Estimated by a model fitted to DFT

{"compound": "β-Ga2O3", "space_group": "C2/m, no. 12", "system": "Ge_Ga–Na_i center", "method": "ML-predicted HSE06", "remark": "shallow levels aren't counted", "(2+/0) transition level above the valence band [eV]": 4.03}
{"compound": "alpha-Al2O3", "system": "Be_Al–Sn_Al center", "method": "ML-HSE06", "remark": "shallow levels aren't counted", "(0/2-) transition level above the valence band [eV]": 6.26}
{"compound": "4H-SiC", "system": "F_C–Li_i center", "method": "ML-estimated HSE06", "remark": "shallow levels aren't counted", "(2+/+) double donor level above the valence band [eV]": 2.01}
{"compound": "ordered Hf0.5Zr0.5O2", "space_group": "Pc, no. 7", "system": "La_Hf–Si_O center, an ordered alloy", "method": "ML-HSE06", "remark": "shallow levels aren't counted", "(-/2-) double acceptor level above the valence band [eV]": 3.82}